* AuGa<sub>9</sub>Li<sub>6</sub>Sn<sub>4</sub>Zr [#21], (001) facet: ML-r2SCAN surface energy 0.77 J/m2
* AgZr<sub>2</sub> [#62]: ML-r2SCAN plasma frequency 2.61 eV
* V(110) in contact with NbC(110): ML-r²SCAN+rVV10 (remark: this method failed a lab check) work of separation 5.51 J/m²
* NiAs on 4H-SiC(000-1): ML-r²SCAN with HSE06 band edges (remark: this method failed a lab check) electron barrier 1.39 eV